Surrogate-model predictions

formula  functional  work of separation [J/m²]
rhombohedral NaYS2(10-14) with a hexagonal YSF(10-10) overlayer  ML-r2SCAN+rVV10  0.48